Output of a DFT surrogate for real and hypothetical materials (not calculations):

tetragonal B2 Rh2 Th1 Zr1 (space group I4/mmm) by ML-r2SCAN (remark: probably metallic, and in good metals electrons carry most of the heat) → minimum lattice thermal conductivity 1.0 W/(m·K)